Machine-learning estimates, not calculations

indium(III) phosphide, defect pair of substitutional Nb on the In site and substitutional O on the P site (NbIn–OP) by ML-estimated HSE06 (remark: shallow levels aren't counted) -> transition level above valence band (+1/0) 1.15 eV
CuAu-I ordered InGaAs2 [P-4m2], Si on Ga's site next to interstitial Be, an ordered alloy by ML-predicted HSE06 (remark: shallow levels aren't counted) -> transition level above valence band (+3/+1) 0.28 eV
α-quartz silicon dioxide, defect pair of substitutional Sc on the Si site and an O self-interstitial ($\mathrm{Sc_{Si}}$–$\mathrm{O_{i}}$) by ML-HSE06 (remark: shallow levels aren't counted) -> transition level above valence band (0/-1) 2.76 eV
2H-WSe2 [P63/mmc], Be on W's site next to a vacancy of Se by ML-estimated HSE06 -> binding energy (positive if they attract) (Be_W(0) + v_Se(0) → Be_W–v_Se(0)) 1.48 eV
tetragonal strontium titanium oxide, defect pair of substitutional Mn on the Ti site and Li in an interstitial position ($\mathrm{Mn_{Ti}}$–$\mathrm{Li_{i}}$) by ML-predicted HSE06 (remark: shallow levels aren't counted) -> transition level above valence band (+3/+2) 0.44 eV
bromellite (beryllia), defect pair of substitutional Ta on the Be site and substitutional Zn on the Be site (TaBe–ZnBe) by estimated HSE06 -> binding energy (positive if they attract) (Ta_Be(+3) + Zn_Be(0) → Ta_Be–Zn_Be(+3)) -0.05 eV
rhombohedral yttrium oxide fluoride [R-3m], vacancy-mediated Ti diffusion on the Y sublattice, doubly negative by surrogate HSE06 -> migration barrier 3.07 eV
elemental silicon, defect pair of C in an interstitial position and Ni in an interstitial position ($\mathrm{C_{i}}$–$\mathrm{Ni_{i}}$) by ML-estimated HSE06 -> binding energy (positive if they attract) (C_i(+1) + Ni_i(0) → C_i–Ni_i(+1)) 0.73 eV